Machine-learning estimates, not calculations

1. Pm-3m Ca3BiN(110) on Pm-3m BaZrO3(110): ML-predicted r2SCAN+rVV10 work of separation 0.69 J/m²
2. P-3m1 Ta2C(0001)/P2_1/m V2O5(001): ML-predicted r2SCAN+rVV10 (remark: this method failed a lab check: work of separation) work of separation 3.47 J/m²
3. Pa-3 RuSe2(100) on R-3m KSmS2(10-14): ML-predicted r2SCAN+rVV10 work of separation 0.73 J/m²
4. Pnma Ru2Si(001) on P63/mmc YSF(0001): ML-predicted r2SCAN+rVV10 (remark: this method failed a lab check: work of separation) work of separation 0.65 J/m²